Formula  Method  Remark  Tensile modulus [GPa]
amorphous In87Bi7Ti6 oxide  ML-r²SCAN+rVV10  a learned potential made the glass  101
amorphous Co$_{0.44}$Fe$_{0.37}$B$_{0.19}$  ML-r2SCAN meta-GGA  a learned potential made the glass; the modulus is about 15% above a fully relaxed glass's  177